Estimates, from a fitted model

For each compound: ML-estimated longitudinal sound speed [km·s⁻¹]; ML-estimated formation enthalpy [eV atom⁻¹]
MgH4Se2O8 = 4.76, -1.26
CZr2O4 = 7.3, -3.05
Bi2Cs2Ni = 2.11, -0.38
AlGeBi3 = 2.64, -0.04
Ba2AlSbO6 = 6.5, -2.87
Cu2.8Ag0.2SbSe4 = 3.90, -0.22
Ti2AlC0.68N0.32 (space group P6_3/mmc) = 8.7, -0.88
BeBr3Cl5 = 2.36, -0.61
Ba0.92Ni4Sb10.51Sn1.49 = 4.21, -0.31
Ir2AlCo (space group P6_3/mmc) = 5.0, -0.46
MoC = 8.7, -0.19
Zr1.12Ir0.98Sb0.54Bi0.36 = 4.56, -0.96
Mn3GeRh2 = 5.2, -0.41
La0.06Ce0.94W2 = 3.76, 0.03
Rh0.1W0.9 = 5.1, 0.01
Er8Ba5Fe4O21 = 5.3, -3.20
Zn2Si = 5.5, -0.06
AgCl0.75Br0.25 = 2.97, -0.61
Cs2Na2PtBr8 = 2.16, -1.37
Cu0.85Cs0.15Te1.77 = 2.89, -0.18
AsCl5 = 2.53, -0.59
H0.4Sn0.6 = 3.04, 0.10
OsBr4 = 2.06, -0.31
Co0.75Ni2.25Se4 = 4.25, -0.35